{"formula": "MgP3Sn", "sg": "P21", "xc": "ML-r2SCAN+rVV10", "crystal binding energy relative to isolated atoms [eV/atom]": 3.43}
{"formula": "Cr₂NbSe₆ (chromium niobium selenide)", "sg": "Cm", "xc": "ML-r2SCAN+rVV10", "reflectivity at 550 nm [%]": 37.0}
{"formula": "AuNbS₂ (gold niobium sulfide)", "sg": "P4̄3m", "xc": "ML-r2SCAN+rVV10", "vibrational free energy at 100 K [meV per atom]": 37.6}